Within ML-HSE06, the (001) surface of BaV2(P2O7)2 in P-1 (from the bulk band edges) is found to have an electron affinity χ of 4.46 eV.

Within ML-HSE06, the (112) surface of Sr2LaScO5 in P212121 (from the bulk band edges) is found to have an electron affinity χ of -0.13 eV.

The (010) surface of As2S2O9 in Cc (from the bulk band edges) was studied in ML-r2SCAN, where its electron affinity χ equals 4.14 eV.

magnesium chloride(011) in Pnma (from the bulk band edges) was studied in ML-HSE06, where its electron affinity χ equals 2.11 eV.

Within ML-HSE06, C<sub>15</sub>H<sub>10</sub>BrClO<sub>2</sub>S(10-2) in P-1 (from the bulk band edges) is found to have an electron affinity χ of 2.57 eV.

Within ML-HSE06, the (40-1) surface of SrGa2O4 in C2/c (from the bulk band edges) is found to have an electron affinity χ of 2.80 eV.

Y<sub>2</sub>SnSe<sub>4</sub>(100) in Cmc2<sub>1</sub> (from the bulk band edges) was studied in ML-HSE06, where its electron affinity χ equals 3.61 eV.

ordered GaSb<sub>0.5</sub>P<sub>0.5</sub>(11-20) in R3m (from the bulk band edges) was studied in ML-r2SCAN, where its electron affinity χ equals 4.21 eV.

GaAsSe<sub>3</sub>(100) in Pnma (from the bulk band edges) was studied in ML-HSE06, where its electron affinity χ equals 4.41 eV.

Within ML-r2SCAN+U, magnesium tellurite(031) in Pnma (from the bulk band edges) is found to have an electron affinity χ of 2.49 eV.

Within ML-HSE06, copper indium sulfide(001) in I-42d (from the bulk band edges) is found to have an electron affinity χ of 4.55 eV.

Ra<sub>2</sub>Cd<sub>2</sub>CoF<sub>12</sub>(1-10) in P-1 (from the bulk band edges) was studied in ML-r2SCAN+U, where its electron affinity χ equals 6.56 eV.

Within ML-HSE06, the (021) surface of GaIn2As3 in Cc (from the bulk band edges) is found to have an electron affinity χ of 4.57 eV.

KUNbO<sub>6</sub>(203) in Pnma (from the bulk band edges) was studied in ML-HSE06, where its electron affinity χ equals 3.72 eV.

Within ML-r2SCAN+rVV10, Sb<sub>3</sub>AsSe<sub>6</sub>(101) in P2<sub>1</sub>/m (from the bulk band edges) is found to have an electron affinity χ of 4.87 eV.

Within ML-r2SCAN, Ca<sub>2</sub>Ag<sub>2</sub>CoO<sub>2</sub>S<sub>2</sub>(211) in I4/mmm (from the bulk band edges) is found to have an electron affinity χ of 3.42 eV.

Within ML-r2SCAN, Sr<sub>3</sub>MgOs<sub>2</sub>O<sub>9</sub>(0001) in P-3m1 (from the bulk band edges) is found to have an electron affinity χ of 2.46 eV.

ordered K<sub>0.5</sub>Na<sub>0.5</sub>Li<sub>3</sub>GeO<sub>4</sub>(001) in C2/m (from the bulk band edges) was studied in ML-HSE06, where its electron affinity χ equals -0.33 eV.

Within ML-r2SCAN, Li<sub>3</sub>POS<sub>3</sub>(010) in Cmc2<sub>1</sub> (from the bulk band edges) is found to have an electron affinity χ of 2.60 eV.

Mn<sub>3</sub>CrGa<sub>3</sub>Se<sub>5</sub>S<sub>3</sub>(011) in I2<sub>1</sub>2<sub>1</sub>2<sub>1</sub> (from the bulk band edges) was studied in ML-HSE06, where its electron affinity χ equals 3.97 eV.

Within ML-r2SCAN+rVV10, the (211) surface of Rb2TcCl6 in Fm-3m (from the bulk band edges) is found to have an electron affinity χ of 4.80 eV.

Within ML-r2SCAN, ordered Cd<sub>0.5</sub>Zn<sub>0.5</sub>Te<sub>0.5</sub>S<sub>0.5</sub>(10-13) in P3m1 (from the bulk band edges) is found to have an electron affinity χ of 4.45 eV.

Within ML-r2SCAN, CsCuSe<sub>4</sub>(100) in P2<sub>1</sub>2<sub>1</sub>2<sub>1</sub> (from the bulk band edges) is found to have an electron affinity χ of 3.29 eV.

Within ML-r2SCAN+rVV10, the (011) surface of CuRhSnSe4 in Imma (from the bulk band edges) is found to have an electron affinity χ of 4.76 eV.

Within ML-r2SCAN+U+rVV10, the (1-10) surface of BaDyFe4O7 in P1 (from the bulk band edges) (remark: 4f levels left out) is found to have an electron affinity χ of 2.97 eV.

The (01-12) surface of Ca4CoO6 in R-3c (from the bulk band edges) was studied in ML-r2SCAN+U, where its electron affinity χ equals 2.13 eV.

BaRaMg<sub>2</sub>Mo<sub>2</sub>F<sub>14</sub>(120) in P2<sub>1</sub>2<sub>1</sub>2<sub>1</sub> (from the bulk band edges) was studied in ML-r2SCAN+U, where its electron affinity χ equals 1.70 eV.

In<sub>2</sub>S<sub>5</sub>(10-1) in C2/m (from the bulk band edges) was studied in ML-r2SCAN+rVV10, where its electron affinity χ equals 4.59 eV.

Within ML-HSE06, the (101) surface of Ag2InGaTe4 in I-4 (from the bulk band edges) is found to have an electron affinity χ of 4.28 eV.

Ca<sub>3</sub>MgGe<sub>2</sub>(121) in Ibam (from the bulk band edges) was studied in ML-HSE06, where its electron affinity χ equals 2.21 eV.

BiAs<sub>3</sub>Br<sub>8</sub>O<sub>8</sub>(20-1) in C2/m (from the bulk band edges) was studied in ML-HSE06, where its electron affinity χ equals 4.37 eV.

Within ML-HSE06, K<sub>2</sub>CuNbSe<sub>4</sub>(111) in Fddd (from the bulk band edges) is found to have an electron affinity χ of 2.52 eV.